Output of a DFT surrogate for real and hypothetical materials (not calculations):

lanthanum sulfate (P21/c)
functional: ML-r2SCAN shifted to the HSE06 gap with spin–orbit coupling
birefringence at long wavelengths: 0.0130

AgPSe3 (C2/m)
functional: ML-r2SCAN+rVV10 shifted to the HSE06 gap
direct absorption at 589 nm: 15.7 per μm